Estimates, from a fitted model

For each compound: ML-estimated bandgap [electron volts]; ML-estimated Young's modulus [GPa]; ML-estimated highest optical phonon frequency [cm⁻¹]; ML-estimated Debye temperature [kelvin]; ML-estimated thermal conductivity [W m⁻¹ K⁻¹]
Ho0.4Lu1.6O3 | 5.58 194 638 380 6.6
CdTeBr | 2.17 28.7 196 150 0.63
Cs1.6K0.4NbAgO4 | 3.48 33.8 846 190 0.75
Mg0.9Sn0.1O | 5.93 248 600 760 6.2
RbYbIn6Hg3S14 | 1.95 51 360 200 1.17
BaFeCuS3 | 0.81 58 385 250 1.55
Cs2AgBiCl5.1I0.9 | 2.57 24.1 258 150 0.342
Cu0.635Ga0.62Ge0.375S1.94Se0.06 | 2.30 79 409 330 2.00